Calculated results with some random noise added

N occupying one O site adjacent to one Al atom in place of a host Hf atom in monoclinic HfO2 (P21/c) was studied in approximate HSE06, where its energy gain upon Al_Hf(-1) + N_O(+4) → Al_Hf–N_O(+3) equals 3.09 eV.
The C_O-Hf_Al pair in α-Al2O3 was studied in approximate HSE06 (remark: C_O–Hf_Al(-3) has rearranged away from the named sites; the host may rearrange around C_O–Hf_Al(-3)), where its ε(-1/-3) − E_V equals 8.01 eV.